Surrogate-model predictions

Ti(0001) on KMgF3(110) (cubic perovskite structure) | ML-r2SCAN+rVV10 (remark: this method failed a lab check: a work of adhesion's change between two substrates) | work of separation 1.02 J/m²
trigonal Pr2O2Se(0001) covered by hexagonal Y5Si3(0001) | ML-r2SCAN+rVV10 (remark: this method failed a lab check: work of separation) | work of separation 1.58 J/m²
hexagonal NbN(10-12) covered by hexagonal NbSi2(0001) | ML-r2SCAN+rVV10 | work of separation 3.8 J/m²
trigonal PbSb2O6(11-20) covered by hexagonal CdBr2(0001) [4H polytype] | ML-r2SCAN+rVV10 | work of separation 0.22 J/m²
cubic TiRe(111) covered by rhombohedral Ni3C(01-12) | ML-r2SCAN+rVV10 | work of separation 5.05 J/m²
Ag(001)/SnO2-terminated BaSnO3(001) interface | ML-r2SCAN+rVV10 (remark: this method failed a lab check: a work of adhesion's change between two substrates) | work of separation 1.28 J/m²
rhombohedral RbLaO2(10-14) covered by cubic TiW(111) [bcc (111)] | ML-r2SCAN+rVV10 (remark: this method failed a lab check: work of separation) | work of separation 1.53 J/m²
C2/m NbSb2(20-1) on P63/mmc InSe(0001) | ML-r2SCAN+rVV10 (remark: this method failed a lab check: work of separation) | work of separation 0.26 J/m²
rhombohedral Bi2Se3(0001) covered by rhombohedral BaNiF6(11-20) | ML-r2SCAN+rVV10 | work of separation 0.22 J/m²
hexagonal BaAg5(10-10) covered by cubic PmPo(100) | ML-r2SCAN+rVV10 | work of separation 1.23 J/m²
cubic LaMg(100) covered by cubic Ir(110) | ML-r2SCAN+rVV10 | work of separation 4.73 J/m²
tetragonal Hf2Si(001) covered by orthorhombic LaRh(010) | ML-r2SCAN+rVV10 | work of separation 2.9 J/m²